Surrogate-model predictions

ML-r²SCAN+rVV10 gives LaZn5(10-10) deposited on Ti2O(01-11) an interfacial work of separation of 2.53 J m-2.

ML-r²SCAN+rVV10 predicts that TaC(100) deposited on cubic GeTe(100) (remark: this method failed a lab check: work of separation) has an interfacial work of separation of 0.85 J m-2.

ML-r²SCAN+rVV10 predicts that TaO2(100) deposited on LaNi2(111) has an interfacial work of separation of 1.83 J m-2.

ML-r²SCAN+rVV10 predicts that Sr(111) bonded to MgF2(110) (remark: this method failed a lab check: a work of adhesion's change between two substrates) has an interfacial work of separation of 0.51 J m-2.

ML-r²SCAN+rVV10 gives Au(111) deposited on Pr2O2S(0001) (remark: this method failed a lab check: work of separation) an interfacial work of separation of 0.94 J m-2.

ML-r²SCAN+rVV10 gives Cmcm ZrSi2(010) on Pmc21 AlGaN2(010) [wurtzite (10-10)] (remark: this method failed a lab check: work of separation) an interfacial work of separation of 2.65 J m-2.

ML-r²SCAN+rVV10 predicts that P42/mmc PtS(101) on Fm-3m MnO(100) has an interfacial work of separation of 0.92 J m-2.

ML-r²SCAN+rVV10 predicts that W5Si3(100) deposited on Sr2Ge(100) (remark: this method failed a lab check: work of separation) has an interfacial work of separation of 2.07 J m-2.

ML-r²SCAN+rVV10 gives Pm-3m Ti3InN(100) on P6/mmm YCo5(0001) an interfacial work of separation of 4.06 J m-2.

ML-r²SCAN+rVV10 predicts that ZrB2(0001) deposited on HfS2(0001) (remark: this method failed a lab check: work of separation) has an interfacial work of separation of 2.19 J m-2.

ML-r²SCAN+rVV10 gives Pmn21 Te2SO7(010) on P4/nmm BiOBr(001) an interfacial work of separation of 0.12 J m-2.

ML-r²SCAN+rVV10 gives P63/mcm Y5Ge3(0001) on Cmcm YSi(010) an interfacial work of separation of 1.85 J m-2.

ML-r²SCAN+rVV10 predicts that YSi(010) deposited on TiTc(111) has an interfacial work of separation of 3.25 J m-2.

ML-r²SCAN+rVV10 predicts that Ta5B6(010) deposited on PaAs2(001) has an interfacial work of separation of 2.41 J m-2.

ML-r²SCAN+rVV10 predicts that Hf3Ge2(111) deposited on ZnO(10-10) (remark: this method failed a lab check: work of separation) has an interfacial work of separation of 2.83 J m-2.

ML-r²SCAN+rVV10 gives Mg2Si(111) deposited on Bi4Te3(10-14) an interfacial work of separation of 0.8 J m-2.

ML-r²SCAN+rVV10 gives Cu3Au(111) bonded to PdCoO2(01−12) (remark: this method has passed no lab check, and failed one on pairs that react) an interfacial work of separation of 1.95 J m-2.

ML-r²SCAN+rVV10 gives HfRu(110) deposited on TiAlN2(001) [rock salt (100)] an interfacial work of separation of 2.62 J m-2.

ML-r²SCAN+rVV10 gives C2/c SrAl4O7(100) on Pnma BaI2(001) an interfacial work of separation of 0.8 J m-2.

ML-r²SCAN+rVV10 predicts that Ti3InN(110) deposited on Zr5Te6(11-20) has an interfacial work of separation of 2.86 J m-2.

ML-r²SCAN+rVV10 gives orthorhombic perovskite BaTiO3(100) deposited on AlAs(100) an interfacial work of separation of 1.82 J m-2.

ML-r²SCAN+rVV10 gives Ir(001) on MgAl2O4(001) (spinel structure) (remark: this method failed a lab check: a work of adhesion's change between two substrates) an interfacial work of separation of 1.07 J m-2.

ML-r²SCAN+rVV10 gives Pb(111) on PdSi(111) (MnP structure) (remark: this method has passed no lab check, and failed one on pairs that react) an interfacial work of separation of 1.38 J m-2.

ML-r²SCAN+rVV10 gives Nd(0001) deposited on YNi2(110) an interfacial work of separation of 2.85 J m-2.